Neural-network predictions for real and hypothetical materials (not calculations):

amorphous 61.5SiO$_2$-28.6MgO-9.9Al$_2$O$_3$ (mol%) by ML-hybrid DFT (HSE06) (remark: a learned potential made the glass) → predicted gap with tail states 5.51 eV